About these data: all values are estimated by a machine-learned model of the named method and are neither calculated nor measured. Some random noise has been added.

The interfacial work of separation (both surfaces relaxed, impurity retained by the one that binds it more strongly) that ML-predicted r2SCAN meta-GGA assigns to a film of Ta (110) on ZrO$_{2}$ (101) (tetragonal zirconia structure) with a sheet density of 1.0e15 O atoms per cm² at the interface (remark: not checked against measurements) is 1.2 J/m2.
ML-predicted r2SCAN+rVV10 | TiO2-terminated BaTiO$_{3}$ (001) (cubic perovskite structure) covered first with a sheet density of 3.2e14 O atoms per cm² and then with Cd (0001) (remark: this method failed a lab check: a work of adhesion's change between two substrates) | separation energy per unit area (after relaxation, impurity kept on the side that minimizes the energy) | about 0.7 J/m2
For W-terminated WC (0001) (tungsten carbide structure) covered first with 1.3e15 S atoms per square centimetre and then with Os (0001) (remark: this method has passed no lab check, and failed one on pairs that react), the ML-predicted r2SCAN+rVV10 relaxed work of adhesion is 1.89 J/m2.
Using ML-predicted r2SCAN meta-GGA, we find that the work of separation after relaxation for the interface between Pt (001) and In$_{2}$O$_{3}$ (0001) (corundum structure) containing S at an areal density of 12.1 nm^-2 (remark: not checked against measurements) is 0.1 J/m2.
Next is Co (0001) on PdCoO$_{2}$ (01-12) (delafossite structure) with 7.3e14 H atoms per square centimetre trapped beneath the film (remark: this method has passed no lab check, and failed one on pairs that react), where ML-predicted r2SCAN+rVV10 puts the relaxed adhesion energy (work per area to split the interface, minimized over which surface keeps the impurity) at 2.0 J/m2.
Q: What is the ML-predicted r2SCAN meta-GGA relaxed separation work for the Ba (110)/MoC (10-10) (tungsten carbide structure) junction incorporating N at 7.5 atoms per nm² (remark: not checked against measurements)? A: about 1.77 J/m2.
For the Cu (111)/Al$_{2}$O$_{3}$ (11-20) (corundum structure) stack with a sheet density of 5.6e14 Mg atoms per cm² between the layers (remark: not checked against measurements), the work of adhesion (energy per area to part the interface into relaxed surfaces, leaving the impurity where the energy is lower) at the ML-predicted r2SCAN meta-GGA level of theory is 1.3 J/m2.
Method: ML-predicted r2SCAN+rVV10; property: relaxed adhesion energy (work per area to split the interface, minimized over which surface keeps the impurity); structure: a film of Pb (001) on RuSi (110) (caesium chloride structure) with B at 11.1 atoms per nm² at the interface (remark: this method has passed no lab check, and failed one on pairs that react); value: 1.08 J/m2.
